Surrogate-model predictions

zinc-blende GaP (F$\bar{4}$3m), Zr$_{i}$ migration, neutral charge state by surrogate HSE -> migration barrier 1.66 eV
hexagonal La$_{2}$O$_{3}$ (P$\bar{3}$m1), diffusion of La-site Nb via La vacancies, 1- charge state by ML-r²SCAN -> migration barrier 2.13 eV
bixbyite In$_{2}$O$_{3}$ (Ia$\bar{3}$), Cl$_{i}$ migration, 3+ charge state by ML-estimated r²SCAN -> migration barrier 1.64 eV
orthorhombic Si$_{2}$N$_{2}$O (Cmc2$_{1}$), Ag$_{i}$ migration, 1- charge state by ML-predicted r²SCAN -> migration barrier 0.57 eV
zinc-blende AlAs (F$\bar{4}$3m), W$_{i}$ migration, neutral charge state by surrogate HSE -> migration barrier 1.72 eV
TiO2 (P42/mnm), Au migration by the interstitial mechanism, rutile, charge +2 by ML-estimated HSE -> migration barrier 0.59 eV
3C-SiC (F$\bar{4}$3m), diffusion of Si-site In via Si vacancies, 1+ charge state by ML-estimated r²SCAN -> migration barrier 6.88 eV
zinc-blende CdTe (F$\bar{4}$3m), diffusion of Cd-site Cu via Cd vacancies, 2- charge state by ML-predicted HSE -> migration barrier 1.3 eV
tetragonal ZrO$_{2}$ (P4$_{2}$/nmc), Si$_{i}$ migration, neutral charge state by ML-predicted r²SCAN -> migration barrier 1.39 eV
SnO2 (P42/mnm), Cu migration by the interstitial mechanism, rutile, charge +3 by surrogate r²SCAN -> migration barrier 0.49 eV
wurtzite AlN (P6$_{3}$mc), Re$_{i}$ migration, 2+ charge state by surrogate r²SCAN -> migration barrier 1.99 eV
tetragonal SrTiO$_{3}$ (I4/mcm), As$_{i}$ migration, 1+ charge state by surrogate HSE -> migration barrier 1.17 eV
zircon-type ZrSiO$_{4}$ (I4$_{1}$/amd), Zn$_{i}$ migration, neutral charge state by ML-predicted r²SCAN -> migration barrier 0.14 eV
rhombohedral LiTaO$_{3}$ (R3c), interstitial vanadium diffusion, neutral charge state by ML-predicted r²SCAN -> migration barrier 1.63 eV
C54 TiSi$_{2}$ (Fddd), diffusion of Si-site Al via Si vacancies by ML-r²SCAN -> migration barrier 1.05 eV
orthorhombic YF$_{3}$ (Pnma), Sn$_{i}$ migration, neutral charge state by estimated r²SCAN -> migration barrier 0.73 eV
fluorite-type CaF$_{2}$ (Fm$\bar{3}$m), Br$_{i}$ migration, 1- charge state by ML-predicted HSE -> migration barrier 0.84 eV
wurtzite ZnO (P6$_{3}$mc), diffusion of O-site P via O vacancies, 1- charge state by ML-predicted r²SCAN -> migration barrier 2.93 eV
bixbyite Sc$_{2}$O$_{3}$ (Ia$\bar{3}$), diffusion of O-site As via O vacancies, 1- charge state by ML-estimated r²SCAN -> migration barrier 3.24 eV
InGaAs2 (P-4m2), Si migration by the vacancy mechanism, ordered zinc-blende, on As's site, paired with a vacancy of As, charge +2 by ML-predicted HSE -> migration barrier 2.13 eV
corundum Al$_{2}$O$_{3}$ (R$\bar{3}$c), C$_{i}$ migration, neutral charge state by estimated HSE -> migration barrier 2.8 eV